Within ML-r2SCAN+rVV10 with HSE06 band edges, the Bi(0001)/LaAlO3(11−20) interface is found to have an electron Schottky barrier of 1.85 eV. Within ML-r2SCAN+rVV10 with HSE06 band edges, Os(0001) on BaWO4(001) (scheelite structure) is found to have an electron Schottky barrier of 2.21 eV. Within ML-r2SCAN+rVV10 with HSE06 band edges, the Ta(110)/Li2SiO3(100) interface is found to have an electron Schottky barrier of 2.06 eV. Within ML-r2SCAN+rVV10 with HSE06 band edges, the Au(111)/AlPO4(10−12) interface is found to have an electron Schottky barrier of 3.43 eV. Within ML-r2SCAN+rVV10 with HSE06 band edges, the In(101)/rutile-type GeO2(101) interface is found to have an electron Schottky barrier of 0.54 eV. the K(110)/LaGaO3(120) interface was studied in ML-r2SCAN+rVV10 with HSE06 band edges, where its electron Schottky barrier equals 1.50 eV. the Ru(0001)/ZrO2-terminated BaZrO3(001) interface was studied in ML-r2SCAN+rVV10 with HSE06 band edges, where its electron Schottky barrier equals 1.79 eV. the Cr(110)/Ta3N5(110) interface was studied in ML-r2SCAN+rVV10 with HSE06 band edges, where its electron Schottky barrier equals 0.20 eV.